Surrogate-model predictions

According to ML-HSE06, the Zr_In substitutional defect immediately neighbouring a vacancy on the In sublattice in zinc-blende InP has a binding energy in the neutral charge state of 1.24 eV.
According to ML-estimated HSE06, the nearest-neighbour configuration of substitutional Cl on the O site and a single O interstitial in alpha-Al2O3 [R-3c] has a binding energy (positive if they attract) (Cl_O(+1) + O_i(0) → Cl_O–O_i(+1)) of 0.4 eV.
According to surrogate HSE06, a complex of a C interstitial and interstitial Mn in monoclinic HfO2 has a pair binding energy at total charge +6 of -1.33 eV.
At the ML-predicted HSE06 level, Ba on the Si sublattice immediately neighbouring an interstitial Cu atom in α-quartz SiO2 [P3221] shows a binding energy associated with Ba_Si(0) + Cu_i(+1) → Ba_Si–Cu_i(+1) of 2.67 eV.